Neural-network predictions for known or invented materials (not calculations)

Crystal, Symmetry, System, Functional, Remark, ε(−1/0) − Ev [eV]
germanium monoxide, No. 62, P incorporated on the O sublattice (PO), ML-r2SCAN+rVV10 with HSE06 band edges, further charges may be stable, 0.6